Machine-learning estimates, not calculations

Formula & Method & Remark & Ideal work of separation [J/m2] \\
\hline
Cs2TeBr6(111) (Fm-3m) with a Ga2O3(0001) (R-3c) overlayer & surrogate r2SCAN+rVV10 & - & 0.38 \\
W(100) (Im-3m) with a Pt3Si(10-1) (C2/m) overlayer & surrogate r2SCAN+rVV10 & - & 5.18 \\
ZnSe2(100) (Pa-3) with a LaSb(100) (Fm-3m) overlayer & surrogate r2SCAN+rVV10 & this method failed a lab check: work of separation & 1.01 \\
NbIr3(100) (Pm-3m) with a PdTe(10-10) (P63/mmc) overlayer & surrogate r2SCAN+rVV10 & - & 3 \\